At the ML-r²SCAN+rVV10 level, amorphous 67.8Ta₂O₅-26.1SiO₂-6.1Nb₂O₅ (mol%) (remark: a learned potential made the glass) shows a mass density of 6.46 g/cm^3. According to ML-r²SCAN+rVV10, amorphous Sb₂₅Ta₁₂Ag₃S₆₀ (remark: a learned potential made the glass) has a mass density of 4.65 g/cm^3. According to ML-r²SCAN, amorphous Fe₄₃B₄₉Zr₈ (remark: a learned potential made the glass) has a mass density of 6.53 g/cm^3. At the ML-r²SCAN+rVV10 level, amorphous 78.6Sc₂O₃-21.4ZrO₂ (mol%) (remark: a learned potential made the glass) shows a mass density of 4.09 g/cm^3. According to ML-r²SCAN+rVV10, amorphous Sb₃₃Ge₂₄Si₁₆S₂₇ (remark: a learned potential made the glass) has a mass density of 4.28 g/cm^3. According to ML-r²SCAN+rVV10, amorphous Si97Sn3 oxide (remark: a learned potential made the glass) has a mass density of 2.33 g/cm^3. At the ML-r²SCAN+rVV10 level, amorphous 77Nb₂O₅-23Bi₂O₃ (mol%) (remark: a learned potential made the glass) shows a mass density of 5.24 g/cm^3. According to ML-r²SCAN+rVV10, amorphous 71Ga₂O₃-15.9Al₂O₃-13.1MgO (mol%) (remark: a learned potential made the glass) has a mass density of 4.77 g/cm^3. At the ML-r²SCAN level, amorphous Fe65Si27Ta8 (remark: a learned potential made the glass) shows a mass density of 7.88 g/cm^3. At the ML-r²SCAN+rVV10 level, amorphous 60.1SiO₂-24.5Y₂O₃-15.4Al₂O₃ (mol%) (remark: a learned potential made the glass) shows a mass density of 3.60 g/cm^3. At the ML-r²SCAN+rVV10 level, amorphous Ge51Si4Se45 (remark: a learned potential made the glass) shows a mass density of 4.71 g/cm^3. According to ML-r²SCAN+rVV10, amorphous La₀.₆₉Hf₀.₃₁O₀.₇₉₃N₀.₅₇₄ (remark: a learned potential made the glass) has a mass density of 7.13 g/cm^3. According to ML-r²SCAN+rVV10, amorphous Ge65Sn26Ga9 oxide (remark: a learned potential made the glass) has a mass density of 4.65 g/cm^3. According to ML-r²SCAN+rVV10, amorphous 83.7TeO₂-9.9Nb₂O₅-6.4Bi₂O₃ (mol%) (remark: a learned potential made the glass) has a mass density of 5.74 g/cm^3. At the ML-r²SCAN+rVV10 level, amorphous Ge₂₅As₃₇S₁₂Se₂₆ (remark: a learned potential made the glass) shows a mass density of 4.34 g/cm^3. At the ML-r²SCAN+rVV10 level, amorphous Si₀.₇La₀.₁₅B₀.₁₅O₁.₀₆₄N₀.₅₂₄ (remark: a learned potential made the glass) shows a mass density of 3.24 g/cm^3. According to ML-r²SCAN+rVV10, amorphous 84Y₂O₃-16Bi₂O₃ (mol%) (remark: a learned potential made the glass) has a mass density of 5.81 g/cm^3. At the ML-r²SCAN+rVV10 level, amorphous Ge₂₂S₃₉Te₃₉ (remark: a learned potential made the glass) shows a mass density of 4.13 g/cm^3. At the ML-r²SCAN+rVV10 level, amorphous Nb60Bi34Si6 oxide (remark: a learned potential made the glass) shows a mass density of 5.71 g/cm^3. According to ML-r²SCAN+rVV10, amorphous In₄₅Se₄₃Te₁₂ (remark: a learned potential made the glass) has a mass density of 5.74 g/cm^3. According to ML-r²SCAN, amorphous Fe72P23Hf5 (remark: a learned potential made the glass) has a mass density of 7.62 g/cm^3. According to ML-r²SCAN+rVV10, amorphous 39.9Al₂O₃-43.4BaO-16.8ZrO₂ (mol%) (remark: a learned potential made the glass) has a mass density of 4.18 g/cm^3. According to ML-r²SCAN+rVV10, amorphous B43Hf34Al23 oxynitride with 30% N (remark: a learned potential made the glass) has a mass density of 5.52 g/cm^3. According to ML-r²SCAN+rVV10, amorphous 69.2Y₂O₃-29.1ZrO₂-1.7La₂O₃ (mol%) (remark: a learned potential made the glass) has a mass density of 5.20 g/cm^3.